The numbers that follow are not calculations or measurements: all are machine-learned estimates of what the specified method would give. Some random noise has been added.

Entry for Zr on the Ge sublattice and an extra vanadium atom between lattice sites in adjacent positions in the Ge (Fd-3m) lattice: ML-HSE06 pair dissociation energy (energy needed to split the neutral pair into isolated neutral defects) = 2.2 eV.
The ML-HSE06 prediction for the defect binding energy (pair and separate parts all uncharged, positive means bound) of the Pt interstitial paired with a single Br atom replacing O at nearest-neighbour distance in rutile GeO2 is -0.5 eV.
Method: ML-r2SCAN; property: separation energy per unit area (after relaxation, impurity kept on the side that minimizes the energy); structure: GaN(10-10) (wurtzite structure) covered first with C at 0.42 monolayer coverage and then with AgMg(110) (remark: not checked against measurements); value: 0.9 J/m².
The ML-HSE06 value of the interstitial trapping energy for the complex formed when one Ag atom in an interstitial position joins a single Sb2V defect in Ge (Fd-3m) (remark: all defects neutral) is 2.6 eV.
In the case of substitutional Bi on the Si site at the interface between Sn and SiGe(110) (remark: an idealized interface), the bulk-to-interface transfer energy (dopant energy at the best interface site minus that in the semiconductor) from ML-r2SCAN is -1.3 eV.
[ML-r2SCAN] The work of separation (relaxed separated slabs minus the joined interface, per unit area, with the impurity on its preferred side) for a film of TiN(001) on Mo2C(111) (ζ-Fe2N structure) with H at 8.2 atoms per nm² at the interface (remark: not checked against measurements) is 1.10 J/m2.
For HfO2(101) (tetragonal zirconia structure) coated with Mo(110), with O at 1.00 monolayer coverage at the boundary (remark: not checked against measurements), we find the ML-r2SCAN relaxed work of adhesion to be 0.31 J/m².
Result for interstitial Zr at the plane of contact between Ca and SiGe(001) (remark: an idealized interface), ML-r2SCAN level, minimum segregation energy (interface minus semiconductor interior, at the most favourable site): -1.31 eV.
For the binding energy (neutral pair relative to its separate neutral parts, positive if bound) of Re on the Ge sublattice and the H_Ge substitutional defect in adjacent positions in the germanium lattice, ML-HSE06 yields 1.7 eV.
The capture energy (drop in energy on adding one neutral interstitial to the neutral cluster) obtained with ML-HSE06 for interstitial Ta bound to the dopant-decorated vacancy SV in germanium is 3.02 eV.
In this work, the interface segregation energy (lowest-energy interface site minus semiconductor bulk site) for interstitial S placed at the Nb3Pt-on-Si(001) interface (remark: an idealized interface) at the ML-r2SCAN level is about -2.07 eV.
If ML-r2SCAN is used for an overlayer of Co(0001) on In2O3(01-12) (corundum structure) with 14.2 atoms of O per square nanometre at the buried interface (remark: not checked against measurements), the resulting relaxed separation energy per unit area is 0.17 J/m2.
Note on a pair of adjacent defects in 3C-SiC comprising Zr substituting for Si and Al occupying one Si site: binding energy (drop in energy from two distant neutral defects to one neutral pair) with ML-HSE06 is 0.5 eV.
We consider the ZrGe (FeB type)/SiGe(001) interface with a single Au interstitial (remark: an idealized interface), for which the ML-r2SCAN segregation energy per atom (most stable interface position minus a position inside the semiconductor) is about -2.34 eV.
For As at a site normally held by C and a single Te atom replacing C side by side in 3C-SiC (remark: all defects neutral), the pairwise binding energy at the ML-HSE06 level of theory is about -0.1 eV.
For the defect in silicon made by adding the Mn_i defect to the Te2V complex, the ML-HSE06 interstitial detachment energy (cost of moving the added interstitial far from the cluster, all species neutral) is about 2.0 eV.
In the case of the Ru(0001)/rock salt-type SrO(110) interface with Mg at an areal density of 9.8 nm^-2 (remark: not checked against measurements), the work of separation after relaxation from ML-r2SCAN is about 1.00 J/m2.
